Machine-learning estimates for materials that may not exist (not first-principles results)

Task: estimate the ML-HSE06 + SOC result for the InAs/In₀.₂₅Al₀.₁₈₇₅Ga₀.₅₆₂₅Sb heterojunction, strained to GaSb (110) (remark: this method failed a lab check).
Answer: valence-band offset (InAs minus In₀.₂₅Al₀.₁₈₇₅Ga₀.₅₆₂₅Sb) -0.6 eV

Q: What does ML-HSE06 + SOC give for the GaAs/AlAs₀.₅₆₂₅Sb₀.₄₃₇₅ heterojunction, strained to AlAs₀.₉₃₇₅P₀.₀₆₂₅ (110) (remark: this method failed a lab check)?
A: The valence-band offset (GaAs minus AlAs₀.₅₆₂₅Sb₀.₄₃₇₅) is -0.2 eV.

Q: What does ML-HSE06 + SOC give for the AlAs₀.₆₂₅Sb₀.₃₇₅/Al₀.₅₆₂₅Ga₀.₄₃₇₅Sb heterojunction, strained to InAs (110) (remark: this method failed a lab check)?
A: The valence-band offset (AlAs₀.₆₂₅Sb₀.₃₇₅ minus Al₀.₅₆₂₅Ga₀.₄₃₇₅Sb) is -0.4 eV.

Q: What does ML-HSE06 + SOC give for In0.25Ga0.75As/Al0.4375Ga0.5625As on InP(001) (remark: this method failed a lab check)?
A: The valence-band offset (In₀.₂₅Ga₀.₇₅As minus Al₀.₄₃₇₅Ga₀.₅₆₂₅As) is 0.2 eV.

Task: estimate the ML-HSE06 + SOC result for the In₀.₁₂₅Ga₀.₈₇₅As₀.₁₈₇₅Sb₀.₈₁₂₅/In₀.₃₇₅Al₀.₆₂₅As₀.₅Sb₀.₅ heterojunction, strained to Al₀.₈₇₅Ga₀.₁₂₅Sb (001) (remark: this method failed a lab check).
Answer: valence-band offset (In₀.₁₂₅Ga₀.₈₇₅As₀.₁₈₇₅Sb₀.₈₁₂₅ minus In₀.₃₇₅Al₀.₆₂₅As₀.₅Sb₀.₅) 0.5 eV

Task: estimate the ML-HSE06 + SOC result for the CdTe/Hg₀.₅Mg₀.₅S₀.₁₂₅Se₀.₁₂₅Te₀.₇₅ heterojunction, strained to In₀.₅₆₂₅Al₀.₄₃₇₅Sb (001) (remark: this method failed a lab check).
Answer: valence-band offset (CdTe minus Hg₀.₅Mg₀.₅S₀.₁₂₅Se₀.₁₂₅Te₀.₇₅) 0.2 eV

Q: What does ML-HSE06 + SOC give for the InP/AlSb heterojunction, strained to GaAs (001) (remark: this method failed a lab check)?
A: The valence-band offset (InP minus AlSb) is -1.0 eV.

Q: What does ML-HSE06 + SOC give for the InAs/Cd₀.₀₆₂₅Mg₀.₉₃₇₅S₀.₇₅Se₀.₂₅ heterojunction, strained to InP (001) (remark: this method failed a lab check)?
A: The valence-band offset (InAs minus Cd₀.₀₆₂₅Mg₀.₉₃₇₅S₀.₇₅Se₀.₂₅) is 2.0 eV.

Q: What does ML-HSE06 + SOC give for the In₀.₅Al₀.₅As₀.₄₃₇₅P₀.₅₆₂₅/Zn₀.₃₁₂₅Mg₀.₆₈₇₅S₀.₂₅Se₀.₇₅ heterojunction, strained to In₀.₅Al₀.₅As (001) (remark: this method failed a lab check)?
A: The valence-band offset (In₀.₅Al₀.₅As₀.₄₃₇₅P₀.₅₆₂₅ minus Zn₀.₃₁₂₅Mg₀.₆₈₇₅S₀.₂₅Se₀.₇₅) is 1.2 eV.

Task: estimate the ML-HSE06 + SOC result for the Si₀.₉₀₆₂₅Sn₀.₀₉₃₇₅/In₀.₀₆₂₅Al₀.₉₃₇₅As heterojunction, strained to GaAs (001) (remark: this method failed a lab check).
Answer: valence-band offset (Si₀.₉₀₆₂₅Sn₀.₀₉₃₇₅ minus In₀.₀₆₂₅Al₀.₉₃₇₅As) 0.5 eV

Task: estimate the ML-HSE06 + SOC result for the Sn/GaAs₀.₉₃₇₅Sb₀.₀₆₂₅ heterojunction, strained to GaAs (001) (remark: this method failed a lab check).
Answer: valence-band offset (Sn minus GaAs₀.₉₃₇₅Sb₀.₀₆₂₅) 0.6 eV

Q: What does ML-HSE06 + SOC give for In0.25Ga0.75As/ZnS0.875Te0.125 on GaAs(110) (remark: this method failed a lab check)?
A: The valence-band offset (In₀.₂₅Ga₀.₇₅As minus ZnS₀.₈₇₅Te₀.₁₂₅) is 1.0 eV.

Q: What does ML-HSE06 + SOC give for the In₀.₂₅Ga₀.₇₅As₀.₄₃₇₅P₀.₅₆₂₅/ZnSe₀.₆₂₅Te₀.₃₇₅ heterojunction, strained to GaAs (001) (remark: this method failed a lab check)?
A: The valence-band offset (In₀.₂₅Ga₀.₇₅As₀.₄₃₇₅P₀.₅₆₂₅ minus ZnSe₀.₆₂₅Te₀.₃₇₅) is 0.0 eV.

Q: What does ML-HSE06 + SOC give for the AlAs₀.₅₆₂₅P₀.₄₃₇₅/In₀.₂₅Al₀.₄₃₇₅Ga₀.₃₁₂₅As heterojunction, strained to GaAs₀.₉₃₇₅P₀.₀₆₂₅ (001) (remark: this method failed a lab check)?
A: The valence-band offset (AlAs₀.₅₆₂₅P₀.₄₃₇₅ minus In₀.₂₅Al₀.₄₃₇₅Ga₀.₃₁₂₅As) is -0.6 eV.

Task: estimate the ML-HSE06 + SOC result for the Al₀.₅₆₂₅Ga₀.₄₃₇₅As/GaP heterojunction, strained to AlAs₀.₂₅P₀.₇₅ (001) (remark: this method failed a lab check).
Answer: valence-band offset (Al₀.₅₆₂₅Ga₀.₄₃₇₅As minus GaP) 0.2 eV

Q: What does ML-HSE06 + SOC give for In0.5625Al0.4375As/ZnS0.1875Se0.8125 on Zn0.75Cd0.25Te(001) (remark: this method failed a lab check)?
A: The valence-band offset (In₀.₅₆₂₅Al₀.₄₃₇₅As minus ZnS₀.₁₈₇₅Se₀.₈₁₂₅) is 0.4 eV.